- Zn₀.₀₆₂₅Mg₀.₉₃₇₅Se/In₀.₅Ga₀.₅As₀.₈₇₅Sb₀.₁₂₅ grown on InP(001): ML-HSE06 with spin–orbit coupling estimated second layer's gap 0.494 eV
- MgS₀.₆₂₅Te₀.₃₇₅/In₀.₆₈₇₅Al₀.₃₁₂₅As₀.₉₃₇₅Sb₀.₀₆₂₅ grown on InP(001): ML-HSE06 with spin–orbit coupling estimated second layer's gap 0.90 eV
- GaAs0.0625Sb0.9375/In0.1875Al0.8125As0.6875Sb0.3125 on InAs0.625P0.375(001): ML-HSE06 with spin–orbit coupling estimated second layer's gap 1.48 eV
- In₀.₂₅Al₀.₂₅Ga₀.₅As/Al₀.₆₂₅Ga₀.₃₇₅As₀.₈₁₂₅P₀.₁₈₇₅ grown on In₀.₆₂₅Ga₀.₃₇₅As(001): ML-HSE06 with spin–orbit coupling estimated second layer's gap 1.33 eV
- tin/GaAs₀.₆₂₅P₀.₃₇₅ grown on In₀.₇₅Al₀.₂₅P(001): ML-HSE06 with spin–orbit coupling estimated second layer's gap 1.17 eV
- Cd₀.₃₁₂₅Mg₀.₆₈₇₅S₀.₉₃₇₅Se₀.₀₆₂₅/ZnS₀.₈₁₂₅Te₀.₁₈₇₅ grown on Zn₀.₃₁₂₅Cd₀.₆₈₇₅Se(110): ML-HSE06 with spin–orbit coupling estimated second layer's gap 1.14 eV
- Al₀.₅Ga₀.₅As₀.₈₁₂₅Sb₀.₁₈₇₅/Al₀.₁₈₇₅Ga₀.₈₁₂₅As grown on GaAs(001): ML-HSE06 with spin–orbit coupling estimated second layer's gap 1.53 eV
- CdSe₀.₂₅Te₀.₇₅/indium antimonide grown on InSb(110): ML-HSE06 with spin–orbit coupling estimated second layer's gap 0.084 eV
- In₀.₃₁₂₅Al₀.₆₈₇₅N/In₀.₀₆₂₅Al₀.₅Ga₀.₄₃₇₅N grown on GaN(0001): ML-HSE06 with spin–orbit coupling estimated second layer's gap 3.91 eV
- In₀.₄₃₇₅Ga₀.₅₆₂₅As/In₀.₅Al₀.₅As grown on InP(001): ML-HSE06 with spin–orbit coupling estimated second layer's gap 1.43 eV
- In₀.₃₇₅Al₀.₆₂₅As₀.₃₇₅P₀.₆₂₅/AlAs₀.₅P₀.₅ grown on Si₀.₇₈₁₂₅Ge₀.₂₁₈₇₅(001): ML-HSE06 with spin–orbit coupling estimated second layer's gap 1.91 eV
- In0.3125Ga0.6875P/AlAs0.125P0.875 on Ge(110): ML-HSE06 with spin–orbit coupling estimated second layer's gap 1.99 eV
- Al₀.₁₈₇₅Ga₀.₈₁₂₅As₀.₂₅P₀.₇₅/Al₀.₈₇₅Ga₀.₁₂₅As₀.₆₂₅Sb₀.₃₇₅ grown on GaAs(110): ML-HSE06 with spin–orbit coupling estimated second layer's gap 1.09 eV
- aluminum phosphide/germanium grown on AlAs₀.₂₅P₀.₇₅(110): ML-HSE06 with spin–orbit coupling estimated second layer's gap 0.583 eV
- AlAs/Al0.9375Ga0.0625As0.5625P0.4375 on GaSb(001): ML-HSE06 with spin–orbit coupling estimated second layer's gap 0.85 eV
- InP/Al0.75Ga0.25As0.25Sb0.75 on InP(001): ML-HSE06 with spin–orbit coupling estimated second layer's gap 1.24 eV